{"formula": "rhombohedral Ba6Ga5N", "sg": "R-3c, no. 167", "xc": "ML-r2SCAN meta-GGA", "K0 [GPa]": 29.6}
{"formula": "single-layer MoSSe (Se side down)/Au(110) interface", "xc": "ML-r²SCAN+rVV10", "ideal work of separation (unrelaxed) [J/m^2]": 0.79}
{"formula": "hexagonal Ga2V", "sg": "P6222, no. 180", "case": "Ga vacancy (v_Ga) diffusion, path: the easiest", "xc": "ML-r²SCAN on a learned potential's paths", "activation barrier for hopping [eV]": 0.38}
{"formula": "cubic As4Ba3Mo2", "sg": "P-43m, no. 215", "xc": "ML-r2SCAN meta-GGA", "formation energy [eV/atom]": -0.75}
{"formula": "glassy 87HfO2-10SiO2-3ZrO2 (mol%)", "xc": "ML-r²SCAN+rVV10", "remark": "a learned potential made the glass", "ΔE_form [eV/atom]": -3.65}
{"formula": "amorphous Si71B23Al6 oxynitride with 42% N", "xc": "ML-r²SCAN+rVV10", "remark": "a learned potential made the glass", "density [g/cm^3]": 2.49}
{"formula": "glassy As27Si9Se46Nb18", "xc": "ML-r2SCAN meta-GGA", "remark": "a learned potential made the glass", "static dielectric constant": 12.3}
{"formula": "interface between HfRh3 and 4H-SiC(0001)", "xc": "ML-r²SCAN with HSE06 band edges", "remark": "this method failed a lab check", "electron barrier height [eV]": 1.44}
{"formula": "triclinic CoMo2O32W6Zn15", "sg": "P-1, no. 2", "xc": "ML-r²SCAN+U", "predicted band gap [eV]": 0.99}
{"formula": "glassy 85.1HfO2-14.9Nb2O5 (mol%)", "xc": "ML-r²SCAN+rVV10", "remark": "a learned potential made the glass", "Young modulus [GPa]": 130}
{"formula": "PbTe(110) [Fm-3m] on PdTe(0001) [P63/mmc]", "xc": "ML-r²SCAN+rVV10", "remark": "this method failed a lab check", "ideal work of separation [J/m^2]": 0.99}
{"formula": "Ta0.8Tb0.2O2.3 deposited on single-layer MoSe2", "xc": "ML-r²SCAN with hybrid band edges", "remark": "a learned potential made the glass; this method failed a lab check; 4f levels left out", "conduction band discontinuity ΔEc (positive if higher in the insulator) [eV]": 1.03}